Ta₃Fe₂Mo₄ in P3̄m1
functional: ML-r²SCAN+rVV10
E: 248 GPa